Every entry in this file is a machine-learned estimate of what the listed functional would return, not a calculated or measured result. Some random noise has been added.

This section concerns the In(101)/Mo-ended Mo2B(001) (CuAl2 structure) stack with B impurities at 1.4e15 cm⁻² between the layers (remark: this method has passed no lab check, and failed one on pairs that react), whose work of separation in ML-predicted r2SCAN+rVV10 is 1.6 J/m2.
With ML-predicted HSE06, the pairwise binding energy for C substituting for Si in the first coordination shell of the Au_i defect in HfSiO4 (remark: all defects neutral) is about 2.0 eV.
In ML-predicted HSE06, the stepwise interstitial binding energy associated with the complex formed when interstitial Ag joins a vacancy with four Sb on neighbouring lattice sites in Si (Fd-3m) (remark: all defects neutral) is about 2.3 eV.
For the Co interstitial trapped by a single Sb3V defect in silicon (remark: all defects neutral), we find the ML-predicted HSE06 incremental interstitial binding energy to be 2.2 eV.
System: an extra O atom between lattice sites captured by an empty Zr lattice site in Hf0.5Zr0.5O2 in hafnia's polar orthorhombic form, with Hf and Zr in alternate (001) planes; functional: ML-predicted HSE06; neutral complex binding energy: about 3.22 eV.
For reference, the ML-predicted r2SCAN solute segregation energy (energy with the dopant at its preferred interface site less that with it in the semiconductor) for the amorphous HfO2/Si(001) interface with S at a site normally held by Si (remark: an idealized interface; a learned potential made the glass) is -1.1 eV.
The ML-predicted r2SCAN+rVV10 value of the work of separation after relaxation for the interface between Co(0001) and pseudobrookite-type Ta3N5(011) containing 0.43 ML of Cr (remark: this method failed its lab check) is 2.7 J/m2.
The entry for an interstitial Zn atom placed at the amorphous Al0.8Y0.2O1.5-on-Ge(001) interface (remark: an idealized interface; a learned potential made the glass) records the ML-predicted r2SCAN segregation energy (energy change on moving the dopant from inside the semiconductor to its most stable interface site) as -1.96 eV.
According to ML-predicted HSE06, the neutral binding energy (referenced to the two isolated neutral defects, positive if pairing is favoured) for the first-neighbour pair formed by Pt substituting for Ge and interstitial W in SiGe, ordered as zinc blende (the real alloy is random) equals 1.91 eV.
Within the ML-predicted HSE06 approximation, the pair binding strength (energy by which the neutral pair lies below its separate neutral constituents) for a single Cr atom replacing Hf paired with the Ti interstitial at nearest-neighbour distance in polar orthorhombic HfO2 takes the value about 6.5 eV.
